Surrogate-model predictions

* baddeleyite-type HfO2, Fe_i–O_i complex: ML-predicted HSE06 (remark: shallow levels aren't counted) transition level above valence band (-1/-2) 4.17 eV